Estimates, from a fitted model

Columns: ML-estimated thermal conductivity [W/(m K)]; ML-estimated atomic volume Ω [Å³]
ZnAl2TeSe3 (P1) 2.6 25
Li0.77Ag0.23BSe2 1.9 19.4
W2SO7 3.6 14.5
TiMnPb 4.9 18.3
NdLiAu2 21 20
BiCdOSe (P4/nmm) 1.0 21
LiY0.6Lu0.4F4 4.3 11.8
LaScS3 1.8 22
CePSe2S 1.1 25
Ba1.9La0.001F1.1 6.2 37
RbNiBi 2.1 32
ZnV2BrCl6 1.5 24
LuS2 2.8 19.2
CrIO 5.8 20
In1.2Rb0.8TeSe4 0.52 31
KLu0.99La0.01W2O8 (C2/c) 3.0 12.9
Cs2Ga2Nd2O7 (P21/c) 1.5 17.4
MnAs2 4.8 17.6
BaAs2O4 1.8 18.1
Sc0.88Yb1.12Si2O7 4.7 12.1
ZnAsSiP 12 20
RbLi4CoCl7 1.1 21
InCoAg2S4 (I-42m) 1.1 22
ScGeSe7Bi3 0.65 26
Li2Te0.01Se0.99 6.8 18.2
YNbGa 12 21
Te2C2ClO2 1.5 22
Mg2Si0.75Ge0.25 (Fm-3m) 4.0 21
Bi2Ti0.11Si0.89O5 1.4 14.0
Ta2In2PdSe9 1.4 24
Hf2O7Yb2 (Fd-3m) 2.7 12.5
YSbO4 5.6 12.6